Surrogate-model predictions

fcc Pt(111) on top of tetragonal LaCuOSe(100); ML-predicted r2SCAN+rVV10 (remark: this method failed a lab check: work of separation); work of interfacial separation: 1.6 J m⁻²
MAX-phase Ti$_{2}$AlN(0001) on top of rock-salt PaN(100); ML-predicted r2SCAN+rVV10; work of interfacial separation: 2.9 J m⁻²
cubic ScPdSb(110) on top of tetragonal Ca$_{4}$Sb$_{2}$O(001); ML-predicted r2SCAN+rVV10; work of interfacial separation: 0.9 J m⁻²
trigonal Sm$_{2}$O$_{2}$S(01-11) on top of tetragonal CsAgO(110); ML-predicted r2SCAN+rVV10; work of interfacial separation: 0.6 J m⁻²
anti-ThCr2Si2-type La$_{2}$BiO$_{2}$(103) on top of bcc Na(110); ML-predicted r2SCAN+rVV10; work of interfacial separation: 0.7 J m⁻²
cubic PbS(110) on top of hexagonal InGaO$_{3}$(11-20); ML-predicted r2SCAN+rVV10; work of interfacial separation: 0.9 J m⁻²
hexagonal BaAg$_{5}$(11-21) on top of rhombohedral ZnSnF$_{6}$(11-20); ML-predicted r2SCAN+rVV10 (remark: this method failed a lab check: work of separation); work of interfacial separation: 1 J m⁻²
hexagonal MgB$_{2}$(10-10) on top of orthorhombic Ti$_{3}$B$_{4}$(001); ML-predicted r2SCAN+rVV10; work of interfacial separation: 5.1 J m⁻²
CoAl(110) on MoN(0001); ML-predicted r2SCAN+rVV10 (remark: this method has passed no lab check, and failed one on pairs that react); work of separation (WoS): 3.5 J m⁻²
trigonal Co$_{2}$AlSi$_{2}$(11-20) on top of hexagonal Co(0001); ML-predicted r2SCAN+rVV10; work of interfacial separation: 4.2 J m⁻²
Ir(001) on Nb$_{2}$O$_{5}$(111); ML-predicted r2SCAN+rVV10 (remark: this method failed a lab check: a work of adhesion's change between two substrates); work of separation (WoS): 1.5 J m⁻²
rhombohedral PdCoO$_{2}$(01-12) on top of tetragonal AgInS$_{2}$(110); ML-predicted r2SCAN+rVV10 (remark: this method failed a lab check: work of separation); work of interfacial separation: 0.8 J m⁻²
TiSi$_{2}$(111) [Fddd] on top of tetragonal Sn(110); ML-predicted r2SCAN+rVV10; work of interfacial separation: 1.4 J m⁻²
B2 TiRe(110) on top of orthorhombic BaGeO$_{3}$(001); ML-predicted r2SCAN+rVV10 (remark: this method failed a lab check: work of separation); work of interfacial separation: 1 J m⁻²
hexagonal Hf(10-11) on top of face-centered cubic Ag(100); ML-predicted r2SCAN+rVV10; work of interfacial separation: 2.9 J m⁻²
Be(0001) on NaF(001) (rock salt structure); ML-predicted r2SCAN+rVV10 (remark: this method failed a lab check: a work of adhesion's change between two substrates); work of separation (WoS): 0.3 J m⁻²
Fm-3m Rb2TeCl6(100) on Pna21 ZnSiN2(010); ML-predicted r2SCAN+rVV10; work of interfacial separation: 0.4 J m⁻²
P63/mcm Zr5Si3(10-11) on Fm-3m CoSi2(111); ML-predicted r2SCAN+rVV10; work of interfacial separation: 3.3 J m⁻²
orthorhombic SrNbO$_{3}$(010) on top of cubic KMgF$_{3}$(100); ML-predicted r2SCAN+rVV10 (remark: this method failed a lab check: work of separation); work of interfacial separation: 2 J m⁻²
Fm-3m ZrC(100) on Fm-3m KBr(100); ML-predicted r2SCAN+rVV10 (remark: this method failed a lab check: work of separation); work of interfacial separation: 0.4 J m⁻²
cubic Fe(111) on top of cubic HfO$_{2}$(111); ML-predicted r2SCAN+rVV10 (remark: this method failed a lab check: work of separation); work of interfacial separation: 1.4 J m⁻²
tetragonal Ir$_{3}$Si(110) on top of orthorhombic Fe$_{3}$Al$_{2}$Si$_{4}$(001); ML-predicted r2SCAN+rVV10; work of interfacial separation: 6.1 J m⁻²
tetragonal CoPt(101) on top of cubic TiN(100); ML-predicted r2SCAN+rVV10; work of interfacial separation: 2.3 J m⁻²
tetragonal TaO$_{2}$(100) on top of rock-salt TbAs(100); ML-predicted r2SCAN+rVV10; work of interfacial separation: 0.9 J m⁻²